Read every value below as a machine-learned estimate of what the stated method would give, not as a calculation or measurement. Some random noise has been added.

Density functional theory with ML-predicted HSE puts the binding energy Eb for neutral pair from neutral constituents (isolated defects minus complex) for the Ni-F pair (Ni_{Si}–F_{Si}) in diamond cubic Si at about 2.39 eV.
Result for the defect in diamond-cubic Ge (Fd-3m) made by adding the Zr_i defect to the ZnV complex, ML-predicted HSE level, neutral-interstitial binding energy: 2.86 eV.
What does ML-predicted HSE give for the attachment energy (one extra neutral interstitial joining a neutral cluster, positive if bound) of a vacancy whose nearest neighbours include one Sn in diamond cubic Si after capturing the Pt_i defect? 4.13 eV.
The value we adopt for the ML-predicted r²SCAN interfacial dopant segregation energy of one Ni atom in an interstitial position at the boundary between Si(110) and a film of Ru (remark: an idealized interface) is -1.6 eV.
The entry for Cr_i–Nb_Ge in zinc blende SiGe (ordered alloy structure) records the ML-predicted HSE pair binding energy (> 0 is attractive) for neutral pair from neutral constituents as 2.11 eV.
ML-predicted r²SCAN | Zr at an interstitial site located at the SiGe(100)/ScSi (CrB type) boundary (remark: an idealized interface) | interface segregation energy (lowest-energy interface site minus semiconductor bulk site) | -2.3 eV
What does ML-predicted r²SCAN+rVV10 give for the relaxed work of separation (cost per unit area of detaching the film, with the impurity on the more favourable face) of CoSi(110) coated with Cd(0001), with an amount of C equivalent to 0.82 ML at the boundary (remark: this method has passed no lab check, and failed one on pairs that react)? 0.8 J m-2.
For substitutional gold next to substitutional selenium (Au_Si–Se_Si) in Si, we find the ML-predicted HSE complex binding energy (neutral pair from neutral constituents, energy cost of separating the pair) to be 1.68 eV.
